Machine-learning estimates, not calculations

Calculations on Pnma CoB(001) on Pm-3n W(111) with ML-estimated r2SCAN+rVV10 yield a work per unit area to separate the interface into two free surfaces of 5.58 J/m^2.